# Estimates from a network trained on simulations for known or invented materials

ML-DFT (r2SCAN) predicts that monoclinic ScNi8P2 (C2/m, #12) has a heat of formation of -0.48 eV/atom. an ML model of the study of adsorption in HSE06 (starting from r2SCAN's structures) gives a monoclinic Sr3CdSi2(100) slab (P2_1/c, #14) a HSE06 adsorption energy of O of -1.30 eV. ML-r2SCAN+rVV10 with HSE06 band edges predicts that P212121 GeF2(011) on Fm-3m PbS(110), fit 3 has a valence-band edge of GeF2 above that of PbS of -2.27 eV. ML-r2SCAN+rVV10 gives cubic Sr6In2NF (Fm-3m, #225) a heat of formation of -1.12 eV/atom. ML-r2SCAN+rVV10 predicts that tetragonal Fr2K5O2Br3 (I4/mmm, #139) has an electron effective mass m* of 0.38 m₀. ML-DFT (r2SCAN) predicts that cubic Ba3Mg4GeIr4RhS3 (F-43m, #216) has a predicted energy gap of 0.00 eV. ML-r2SCAN+rVV10 with HSE06 band edges gives Cs vacancy in Cs2S2 (P-62m) (in the growth that favours it most) (remark: further charges may be stable) a ΔH_f (E_F = E_VBM + E_g/2) of 0.56 eV. ML-DFT (r2SCAN) gives one iron and one mercury atom with their lattice sites swapped in orthorhombic HfFeHg (Pnma, #62) (charge: 0) a formation energy of a pair of neighbouring anti-site defects of 0.51 eV. ML-DFT (r2SCAN) gives a dilute Mn solute in Rh (Fm-3m) a solution energy relative to the elemental solute of -0.84 eV. ML-r2SCAN+rVV10 predicts that NbSi2 (11−21) with a CuZn (110) overlayer (remark: this method failed a lab check) has an interfacial cleavage energy of 2.82 J/m2. ML-r2SCAN+rVV10 with HSE06 band edges predicts that the Li2O (111) [Fm-3m]/Si (111) [Fd-3m] heterojunction has a valence-band edge of Li2O above that of Si of -2.21 eV. ML-r2SCAN+rVV10 gives monolayer BiOBr on ZrC(100) a W_ad (unrelaxed) of 0.38 J/m2. ML-r2SCAN, quasi-harmonic to first order gives tetragonal Si2Ni3Sn28Sb27 (I4/mmm, #139) a r²SCAN orientation-averaged coefficient of linear thermal expansion at 300 K of 13.7 ppm/°C. ML-r2SCAN+U predicts that orthorhombic CaRuSnO4 (Imma, #74) has a heat of formation of -1.92 eV/atom. ML-DFT (r2SCAN) gives monoclinic Pd15SnB8 (Cm, #8) a Drude plasma frequency of 3.04 eV. ML-r2SCAN+rVV10 with HSE06 band edges predicts that La10Si8O3 (10-10) [P6/mmm] on top of Sc2O3 (100) [Ia-3] (remark: this method failed a lab check) has an electron Schottky barrier of 1.11 eV. ML-DFT (r2SCAN) gives trigonal CaGe2Ga2 (P-3m1, #164) (remark: without LO-TO splitting) a highest Γ-point phonon frequency of 237 cm⁻¹. ML-HSE06+D3 predicts that a neutral Se vacancy in NAgSe2 (Pnma) (Se-rich) has an energy of formation of 0.63 eV. ML-r2SCAN+rVV10 with HSE06 band edges gives the NbC (100)–ML GaSe interface (remark: this method failed a lab check) an electron Schottky barrier of 0.38 eV. ML-DD-RSH-CAM predicts that N on Y's site in YAlN2 (Pmc21) (remark: further charges may be stable) has a donor level (+/0) above E_v of 1.37 eV. ML-r2SCAN with HSE06 band edges gives Br on Se's site in Th2Se5 (Pbcn) (in the growth that favours it most) (remark: further charges may be stable) a ΔH_f (E_F = E_VBM + E_g/2) of 1.00 eV. ML-r2SCAN+rVV10 gives P63/mmc Mg(0001) on Imm2 SrSi6N8(100) (remark: this method failed a lab check) a work of separation (WoS) of 1.83 J/m2. ML-r2SCAN+rVV10 with HSE06 band edges predicts that MoN (11-20) [P6_3mc] on top of InGaO3 (0001) [P6_3/mmc] (remark: this method failed a lab check) has an electron Schottky barrier of -0.22 eV. ML-DFT (r2SCAN) gives amorphous S49Ti34Zr17 oxide (remark: a learned potential made the glass) a low-frequency dielectric constant of 12.7. ML-r2SCAN with HSE06 band edges predicts that Ge on Ga's site in GaVO4 (Cmcm) (remark: further charges may be stable) has a donor level (+/0) above E_v of 3.79 eV. ML-DFT (r2SCAN) gives ScSi on AlGaAs2(110) an areal energy density of the interface of -0.05 J/m2. ML-RPBE gives a monoclinic KNaZrS3(001) slab (C2/c, #15) an O adsorption energy (RPBE) of 1.62 eV. ML-r2SCAN+D4 gives the (02-21) surface of rhombohedral ZnO (zinc oxide) (R3m, #160) a surface energy σ of 1.43 J/m2. ML-r2SCAN+rVV10 with HSE06 band edges gives the Si (110) [Fd-3m]/BN (110) [F-43m] heterojunction a valence-band edge of Si above that of BN of 2.40 eV. ML-r2SCAN+rVV10 with HSE06 band edges gives the Zn (10-10)–ML SnS interface (remark: this method failed a lab check) an electron Schottky barrier of 0.94 eV. an ML model of a dielectric-dependent hybrid with spin–orbit coupling gives a La0.5Bi0.5AlO3/CaSnO3 heterostructure, (001) orientation, at the in-plane lattice constant of SrTiO3 (remark: this method failed a lab check) a conduction-band edge of CaSnO3 above that of La0.5Bi0.5AlO3 of 0.00 eV. ML-DFT (r2SCAN) gives a triclinic CaCu5Si2(1-11) slab (P1, #1) a surface energy σ of 1.23 J/m2.